ML estimates

[ML-r2SCAN] InIr₂Mg in Fm3̄m: plasma frequency = 6.84 eV
[ML-r2SCAN] In₃PdSc₁₂ in P4/mmm: plasma frequency = 1.97 eV